| crystal | space group | case | theory | result |
|---|---|---|---|---|
| CsSb$_3$S$_5$ (11$\bar{1}$) surface | P2$_1$/c | - | ML-r2SCAN+rVV10 | ionization potential (IP) 4.91 eV |
| spinel silver(I) molybdate | - | - | ML-r²SCAN | E$_{form}$ -1.25 eV atom⁻¹ |
| bismuth metasilicate | Pnma | Bi diffusion via vacancies, ion charge: 2, path: the easiest | ML-r2SCAN on a learned potential's paths | diffusion barrier 1.87 eV |
| Sn$_2$AgSc | P4/mmm | - | ML-r²SCAN | mean linear CTE at 300 K 19.0 ppm/K |